Estimated by a model fitted to DFT

## Si, substitutional Te complexed with substitutional Ag
ML-hybrid DFT (HSE06) results
remark: shallow levels aren't counted
acceptor level (-/0) above Ev: 0.91 eV

## cassiterite (SnO2), Na replacing Sn complexed with In replacing Sn
surrogate hybrid DFT (HSE06) results
remark: shallow levels aren't counted
transition level (4-/3-) above Ev: 2.41 eV

## GaN, interstitial Cr complexed with As replacing N
ML-hybrid DFT (HSE06) results
remark: shallow levels aren't counted
donor level (0/+) above Ev: 2.73 eV

## cuprite (Cu2O), Si replacing Cu complexed with S replacing O
ML-predicted hybrid DFT (HSE06) results
remark: shallow levels aren't counted
acceptor level (-/0) above Ev: 1.81 eV

## zircon-type ZrSiO4, Ti replacing Zr complexed with Ta replacing Zr
surrogate hybrid DFT (HSE06) results
remark: shallow levels aren't counted
double acceptor level (2-/-) above Ev: 5.97 eV

## InGaZnO4 (space group P2/m), Se replacing O complexed with Cd replacing In, modeled as an ordered alloy
ML-estimated hybrid DFT (HSE06) results
remark: shallow levels aren't counted
donor level (0/+) above Ev: 1.25 eV

## rutile GeO2 (space group P4_2/mnm), Ta replacing Ge complexed with Ge on the O site
estimated hybrid DFT (HSE06) results
remark: shallow levels aren't counted
triple donor level (2+/3+) above Ev: 1.63 eV

## anatase TiO2 (space group I41/amd), Mg on Ti's site next to Mo on Ti's site
estimated hybrid DFT (HSE06) results
remark: shallow levels aren't counted
double acceptor level (2-/-) above Ev: 3.59 eV

## tungstenite (WS2) (space group P6_3/mmc), interstitial F complexed with Ti replacing W
estimated hybrid DFT (HSE06) results
remark: shallow levels aren't counted
double acceptor level (2-/-) above Ev: 0.74 eV

## 2H-WSe2 (space group P63/mmc), Fe on W's site next to La on W's site
ML-predicted hybrid DFT (HSE06) results
remark: shallow levels aren't counted
double acceptor level (2-/-) above Ev: 1 eV

## alpha-Al2O3, interstitial F complexed with Y replacing Al
surrogate hybrid DFT (HSE06) results
remark: shallow levels aren't counted
double donor level (+/2+) above Ev: 0.02 eV

## AlAs, interstitial vanadium complexed with interstitial N
estimated hybrid DFT (HSE06) results
remark: shallow levels aren't counted
double donor level (+/2+) above Ev: 0.22 eV